# ML estimates for materials that may not exist (not first-principles results)

K3Bi (0001) [P63/mmc] on a Rb2PbCl6 (100) [Fm-3m] substrate / ML-r2SCAN+rVV10 with HSE06 band edges / conduction band offset E_c(K3Bi) − E_c(Rb2PbCl6) -0.12 eV
ZnGeAs2 (100) [I-42d] on an AgAuF4 (100) [I4/mcm] substrate / ML-r2SCAN+rVV10 with HSE06 band edges / conduction band offset E_c(ZnGeAs2) − E_c(AgAuF4) 0.02 eV
F-43m InSb(110) on Pnnm FeP2(001) / ML-r2SCAN+rVV10 with HSE06 band edges / conduction band offset E_c(InSb) − E_c(FeP2) -1.00 eV
KNdS2 (0001) [R-3m] on a MoTe2 (0001) [P63/mmc] substrate / ML-r2SCAN+rVV10 with HSE06 band edges (remark: 4f levels left out) / conduction band offset E_c(KNdS2) − E_c(MoTe2) 2.56 eV
CeO2 (110) [Fm-3m] on a Na2S (111) [Fm-3m] substrate / ML-r2SCAN+rVV10 with HSE06 band edges / conduction band offset E_c(CeO2) − E_c(Na2S) -1.19 eV
Y2MoO6 (010) [C2/c] on a ZnSnF6 (01-12) [R-3] substrate / ML-r2SCAN+rVV10 with HSE06 band edges / conduction band offset E_c(Y2MoO6) − E_c(ZnSnF6) -0.46 eV
SrF2 (110) [Fm-3m] on a Na2S (110) [Fm-3m] substrate / ML-r2SCAN+rVV10 with HSE06 band edges / conduction band offset E_c(SrF2) − E_c(Na2S) 1.24 eV
Fm-3m CaO(100) on Pnma SrIn2O4(001) / ML-r2SCAN+rVV10 with HSE06 band edges / conduction band offset E_c(CaO) − E_c(SrIn2O4) 2.46 eV
Cd2GeAs4 (100) [Pnma] on an As2O5 (100) [P212121] substrate / ML-r2SCAN+rVV10 with HSE06 band edges / conduction band offset E_c(Cd2GeAs4) − E_c(As2O5) 0.15 eV
InPO4 (010) [Cmcm] on a BeO (0001)B [P63mc] substrate, lattice match 3 / ML-r2SCAN+rVV10 with HSE06 band edges / conduction band offset E_c(InPO4) − E_c(BeO) -4.88 eV
P63mc CdS(10-10) on F-43m GaN(100) / ML-r2SCAN+rVV10 with HSE06 band edges / conduction band offset E_c(CdS) − E_c(GaN) -0.43 eV
MgSiN2 (100) [Pna21] on a C (100) [Fd-3m] substrate / ML-r2SCAN+rVV10 with HSE06 band edges / conduction band offset E_c(MgSiN2) − E_c(C) -1.33 eV